amorphous aluminum boron oxynitride (Al0.84B0.16O0.383N0.744); ML-r2SCAN+rVV10 (remark: a learned potential made the glass); mean cation coordination number 3.99